Crystal	Space group	Theory	Energy distance to the next-lowest conduction band with the same spin orientation [eV]
monoclinic La2NpUO8	C2/m	ML-r²SCAN+U	0.14
Rb3CoO3	P63/m	ML-r²SCAN+U	0.02
C8H8Cl2CoN2Se2	C2/c	ML-r²SCAN+rVV10	0.00
triclinic Cs2NiAtO6	P-1	ML-r²SCAN+U	0.70
rhombohedral Sm6OsO12	R-3	ML-DFT (r2SCAN)	1.01
monoclinic Sc2Ru4SeS10	P21	ML-DFT (r2SCAN)	0.06
trigonal SnCrPaO6	P312	ML-DFT (r2SCAN)	0.04
monoclinic C12H10CoN2O6	C2/c	ML-r²SCAN+rVV10	0.01
tetragonal NpOBr	P4/nmm	ML-DFT (r2SCAN)	0.02
orthorhombic Cu5ZrO4(InO3)2	Pmc21	ML-r²SCAN+U	0.02
VO(WO3)	C2/c	ML-r²SCAN+U	0.15
cubic MgZnMo4O8	F-43m	ML-r²SCAN+U	0.40
monoclinic Na2CdPuO4	P2/m	ML-DFT (r2SCAN)	0.11
triclinic CF7ClCuN2O6	P1	ML-r²SCAN+rVV10	0.67
AgPuF5	C2/c	ML-DFT (r2SCAN)	0.03
tetragonal K3U2NCl10	I4/mmm	ML-r²SCAN+rVV10	0.01